Surrogate-model predictions

ML-estimated HSE06 gives substitutional Lu on the Hf site directly beside an interstitial O atom in monoclinic HfO2 (remark: shallow levels aren't counted) a +2/+1 ionization level above the VBM of 0.26 eV.